Output of a DFT surrogate (not simulated directly).

Hg0.5Zn0.3125Mg0.1875Te/Hg0.375Cd0.625S0.25Te0.75 on CdTe(001) / ML-HSE06 with spin–orbit coupling (remark: this method failed a lab check) / electron barrier from the first layer into the second -0.32 eV
InxGa1−xAs (x = 0.125)/Al0.25Ga0.75As0.5Sb0.5 heterostructure (substrate: ZnS0.4375Se0.5625(110)) / ML-HSE06 with spin–orbit coupling (remark: this method failed a lab check) / electron barrier from the first layer into the second 0.06 eV
In0.625Al0.375As/In0.25Al0.75As0.375Sb0.625 on InP(110) / ML-HSE06 with spin–orbit coupling (remark: this method failed a lab check) / electron barrier from the first layer into the second 0.47 eV
InxGa1−xAs (x = 0.5625)/Al0.125Ga0.875As0.625Sb0.375 heterostructure (substrate: InAs(001)) / ML-HSE06 with spin–orbit coupling (remark: this method failed a lab check) / electron barrier from the first layer into the second 0.41 eV
In0.75Ga0.25As0.1875P0.8125/In0.3125Al0.6875As0.9375P0.0625 heterostructure (substrate: GaAs(001)) / ML-HSE06 with spin–orbit coupling (remark: this method failed a lab check) / electron barrier from the first layer into the second 0.39 eV
AlSb/In0.25Al0.75As0.125Sb0.875 heterostructure (substrate: GaSb(001)) / ML-HSE06 with spin–orbit coupling (remark: this method failed a lab check) / electron barrier from the first layer into the second 0.02 eV
Hg0.1875Cd0.8125S0.875Te0.125/InAs heterostructure (substrate: GaSb(001)) / ML-HSE06 with spin–orbit coupling (remark: this method failed a lab check) / electron barrier from the first layer into the second -0.25 eV
Al0.1875Ga0.8125As0.625P0.375/AlxGa1−xAs (x = 0.25) heterostructure (substrate: In0.25Ga0.75As(001)) / ML-HSE06 with spin–orbit coupling (remark: this method failed a lab check) / electron barrier from the first layer into the second -0.11 eV
Zn0.875Mg0.125S0.0625Te0.9375/In0.875Ga0.125As0.9375P0.0625 heterostructure (substrate: AlAs0.5625Sb0.4375(110)) / ML-HSE06 with spin–orbit coupling (remark: this method failed a lab check) / electron barrier from the first layer into the second -1.32 eV
Ge/In0.125Ga0.875As0.875P0.125 heterostructure (substrate: Ge(110)) / ML-HSE06 with spin–orbit coupling (remark: this method failed a lab check) / electron barrier from the first layer into the second -0.04 eV
In0.25Ga0.75As0.3125Sb0.6875/Hg0.375Mg0.625S0.8125Te0.1875 heterostructure (substrate: InP(110)) / ML-HSE06 with spin–orbit coupling (remark: this method failed a lab check) / electron barrier from the first layer into the second -0.31 eV
In0.5Ga0.5As0.9375Sb0.0625/Si0.625Ge0.25Sn0.125 heterostructure (substrate: Si0.625Ge0.375(001)) / ML-HSE06 with spin–orbit coupling (remark: this method failed a lab check) / electron barrier from the first layer into the second 0.13 eV
In0.5Ga0.5As0.0625Sb0.9375/In0.3125Al0.6875As0.5Sb0.5 on In0.125Al0.875Sb(001) / ML-HSE06 with spin–orbit coupling (remark: this method failed a lab check) / electron barrier from the first layer into the second 0.38 eV
Al0.625Ga0.375N/In0.3125Ga0.6875N on Al0.375Ga0.625N(10−10) / ML-HSE06 with spin–orbit coupling (remark: this method failed a lab check) / electron barrier from the first layer into the second -1.41 eV
Si0.78125Ge0.21875/Si0.25Ge0.75 on GaAs(110) / ML-HSE06 with spin–orbit coupling (remark: this method failed a lab check) / electron barrier from the first layer into the second 0.32 eV
ZnxCd1−xSe (x = 0.3125)/ZnS1−xTex (x = 0.6875) heterostructure (substrate: GaSb(110)) / ML-HSE06 with spin–orbit coupling (remark: this method failed a lab check) / electron barrier from the first layer into the second 0.60 eV